Estimated by a model fitted to DFT

| compound | method | remark | work of separation [J/m²] |
|---|---|---|---|
| hexagonal PdTe(10-10)/CsCl-type NdCd(100) interface | estimated r2SCAN+rVV10 | - | 2.6 |
| bcc V(110)/hexagonal TaSi2(0001) interface | estimated r2SCAN+rVV10 | - | 5.5 |
| Hf(0001) on PtCoO2(01−12) (delafossite structure) | estimated r2SCAN+rVV10 | this method has passed no lab check, and failed one on pairs that react | 4.5 |
| orthorhombic CaAg(010)/hexagonal TaSi2(0001) interface | estimated r2SCAN+rVV10 | - | 2 |
| orthorhombic Fe3Al2Si4(010)/orthorhombic P2O5(100) interface | estimated r2SCAN+rVV10 | this method failed a lab check: work of separation | 0.9 |
| TiSi2(001) (Fddd)/tetragonal PbTiO3(100) interface | estimated r2SCAN+rVV10 | this method failed a lab check: work of separation | 1.7 |
| cubic K2SiF6(111)/SiO2(101) (P4_12_12) interface | estimated r2SCAN+rVV10 | - | 1.2 |
| R-3m Sr3V2O8(0001) on R-3 MgPdF6(01-12) | estimated r2SCAN+rVV10 | - | 0.6 |
| SrHfO3(001) (orthorhombic perovskite structure)/Cu(001) interface | estimated r2SCAN+rVV10 | this method failed a lab check: a work of adhesion's change between two substrates | 1.2 |
| Fd-3m HfMo2(110) on P63/mmc Dy(10-10) | estimated r2SCAN+rVV10 | - | 3.6 |
| I4/mmm NbGa3(001) on I4/mcm Ta2B(101) | estimated r2SCAN+rVV10 | - | 4 |
| cubic ZrIr3(110)/cubic Ta3Al2C(110) interface | estimated r2SCAN+rVV10 | - | 5.8 |
| hexagonal La(0001)/rhombohedral Sb(01-15) interface | estimated r2SCAN+rVV10 | - | 2.1 |
| tetragonal FePt(001)/cubic BaSe(100) interface | estimated r2SCAN+rVV10 | this method failed a lab check: work of separation | 1 |
| β-Mn-type Mo3Al2C(100)/cubic TaN(100) interface | estimated r2SCAN+rVV10 | - | 4 |
| cubic LaP(100)/stannite Cu2CdSnTe4(101) interface | estimated r2SCAN+rVV10 | - | 0.8 |
| C15 ZrW2(110)/hexagonal MoN(10-10) interface | estimated r2SCAN+rVV10 | - | 4.4 |
| Pm-3m TaIr3(111) on Pnma SrCaGe(001) | estimated r2SCAN+rVV10 | this method failed a lab check: work of separation | 2.4 |
| Chevrel-phase Mo3Te4(10-11)/cubic Ir(100) interface | estimated r2SCAN+rVV10 | - | 2.2 |
| orthorhombic PtSi(101)/rhombohedral KHoS2(0001) interface | estimated r2SCAN+rVV10 | this method failed a lab check: work of separation | 0.4 |
| cubic AlP(110)/orthorhombic SrSnO3(001) interface | estimated r2SCAN+rVV10 | - | 2.1 |
| cubic ScPt(110)/cubic ScAl3(110) interface | estimated r2SCAN+rVV10 | - | 2.5 |
| P-6m2 MoP(10-10) on P4/mmm NbIr(101) | estimated r2SCAN+rVV10 | - | 3.7 |
| cubic YH2(110)/tetragonal CuGaS2(110) interface | estimated r2SCAN+rVV10 | this method failed a lab check: work of separation | 1.8 |